README: all listed values are machine-learned estimates of what the stated method would give and should not be cited as calculations or measurements. Some random noise has been added.

If you need the segregation energy (negative when the best interface site is more stable than a site inside the semiconductor) for Sb at a site normally held by Si at the interface of Pt3Sn (relaxed from COD 1523555) on Si(001) (remark: an idealized interface), ML-r2SCAN gives -1.13 eV.
Question: For an extra Co atom between lattice sites paired with substitutional Cu on the Si site at nearest-neighbour distance in SiGe, what is the binding energy (neutral pair relative to its separate neutral parts, positive if bound) in ML-HSE06? Answer: about 1.3 eV.
The vacancy-dopant cluster binding energy (amount by which the neutral cluster lies below all its isolated neutral parts) obtained with ML-HSE06 for the vacancy-dopant cluster MgAsV in germanium is 3.52 eV.
The ML-HSE06 prediction for the neutral-pair binding energy (positive when the pair is more stable than its separate neutral parts) of a defect pair in Y2O3 with Te at a site normally held by O next to an extra Nb atom between lattice sites is 0.68 eV.
Result for the ZrGe (FeB type)/SiGe(110) interface with one Zr atom in an interstitial position (remark: an idealized interface), ML-r2SCAN level, best-site segregation energy: about -1.4 eV.
We report the ML-r2SCAN bulk-to-interface segregation energy for S on a host lattice site at the boundary between Si(110) and a film of CuS2 (relaxed from COD 9000742) (remark: an idealized interface) as -1.4 eV.
ML-r2SCAN puts the bulk-to-interface transfer energy (dopant energy at the best interface site minus that in the semiconductor) for substitutional Se at the junction of Au5Sn and SiGe(110) (remark: an idealized interface) at about -2.0 eV.
The separation energy per unit area (after relaxation, impurity kept on the side that minimizes the energy) obtained with ML-r2SCAN+rVV10 for the interface between TiN(001) and PtSi(011) (MnP structure) containing B at an areal density of 3.4 nm^-2 (remark: this method has passed no lab check, and failed one on pairs that react) is 2.42 J/m2.
Going by ML-HSE06, the defect-pair binding energy for a defect pair in zinc-blende ZnSe with Pd substituting for Zn next to an extra Nb atom between lattice sites (remark: all defects neutral) should be 2.6 eV.
For the neutral complex binding energy for one O atom in an interstitial position and one Bi atom in place of a host O atom on neighbouring sites in Sc2O3 (Ia-3), the ML-HSE06 value is 3.25 eV.
Applied to a single Mo interstitial at the buried interface of Gd3Si5 (AlB2 type with ordered vacancies)-covered Ge(001) (remark: an idealized interface), ML-r2SCAN gives the minimum segregation energy (interface minus semiconductor interior, at the most favourable site) as about -3.4 eV.
Our ML-HSE06 estimate of the pairwise binding energy for one Sc atom in an interstitial position immediately neighbouring a single Bi atom replacing W in bulk 2H-WS2 (remark: all defects neutral) is 2.1 eV.
